Estimates from a network trained on simulations (not simulated directly)

formula; symmetry; theory; ionisation energy [eV]
barium silicide(001); No. 62; ML-r²SCAN; 3.05
Ba2 Sb2 Te5(010); No. 14; ML-r²SCAN+rVV10; 4.67